Estimates, from a fitted model

For each compound: ML-estimated formation enthalpy [eV/atom]; ML-estimated polycrystalline shear modulus [GPa]; ML-estimated Debye temperature [kelvin]; ML-estimated elastic modulus E [GPa]
Ba2TiGa = -0.20 9.8 141 25.1
orthorhombic GdFe (#62) = -0.07 30.7 235 77
ScGe4Rh6 = -0.71 80 360 214
orthorhombic Na2S3Si (#36) = -1.23 12.7 290 32.5
Eu2V2RePb4O14 = -2.22 29.9 247 76
EuPt5 = -0.52 81 253 210
MgZrS3 = -1.76 35.0 352 89
NdTa = 0.07 27.9 174 75